# ML estimates for known or invented materials (not calculations)

La3Sb2Al2 (C2/m, #12) by ML-r2SCAN meta-GGA → intraband plasma frequency 2.30 eV
ZnCo3CuRh (P6/mmm) by ML-r2SCAN meta-GGA → intraband plasma frequency 5.17 eV
Sn5Pd6Co (Cmmm, #65) by ML-r2SCAN meta-GGA → intraband plasma frequency 4.36 eV
W8Rh16Pt7Cu (Cmmm, #65) by ML-r2SCAN meta-GGA → intraband plasma frequency 3.45 eV
Ga2Pd3Sc (P-3m1, #164) by ML-r2SCAN meta-GGA → intraband plasma frequency 5.08 eV
Ir4Cu22Mg (Cm, #8) by ML-r2SCAN meta-GGA → intraband plasma frequency 3.86 eV
Ni6LaSi4 (P-6m2, #187) by ML-r2SCAN meta-GGA → intraband plasma frequency 3.41 eV
NiSr2As2 (Fmm2, #42) by ML-r²SCAN+rVV10 → intraband plasma frequency 2.24 eV
Ti3HfC4 (R-3m, #166) by ML-r2SCAN meta-GGA → intraband plasma frequency 3.68 eV
Mo14YSb (Pnnm, #58) by ML-r2SCAN meta-GGA → intraband plasma frequency 3.65 eV
CaLa6Ga2 (P4/mmm) by ML-r2SCAN meta-GGA → intraband plasma frequency 2.55 eV
RhSc3 (P321, #150) by ML-r2SCAN meta-GGA → intraband plasma frequency 1.48 eV
PtCu3S4 (I-42m, #121) by ML-r2SCAN meta-GGA → intraband plasma frequency 3.32 eV
MnPtTe4 (P2/m) by ML-r²SCAN+rVV10 → intraband plasma frequency 3.05 eV
HfFe2Pd8 (C2/m) by ML-r2SCAN meta-GGA → intraband plasma frequency 3.25 eV
AuPd2Sn3Ag2Ni4 (P-6m2, #187) by ML-r2SCAN meta-GGA → intraband plasma frequency 4.91 eV
Zn6AuPd3 (P2_1/m, #11) by ML-r2SCAN meta-GGA → intraband plasma frequency 6.42 eV
Ga6Cu4Ca (P-6m2, #187) by ML-r2SCAN meta-GGA → intraband plasma frequency 5.51 eV
Rh3In2Mg3Ca13 (P-3m1, #164) by ML-r2SCAN meta-GGA → intraband plasma frequency 2.25 eV
GaRhFe2 (F-43m, #216) by ML-r2SCAN meta-GGA → intraband plasma frequency 5.70 eV
Rh7Ni2Ca3 (R-3m, #166) by ML-r2SCAN meta-GGA → intraband plasma frequency 3.78 eV
SnGa2Ba5 (I4/mcm, #140) by ML-r2SCAN meta-GGA → intraband plasma frequency 1.42 eV
ZnIr3La2Ge4 (P-4m2, #115) by ML-r2SCAN meta-GGA → intraband plasma frequency 3.99 eV
GdMg2Sn (P4/mmm) by ML-r2SCAN meta-GGA → intraband plasma frequency 4.14 eV